Calculated results with some random noise added

## m-HfO2, Y on Hf's site next to interstitial H
approximate HSE06 results
complex binding energy, Y_Hf(-1) + H_i(+1) → Y_Hf–H_i(0): 0.09 eV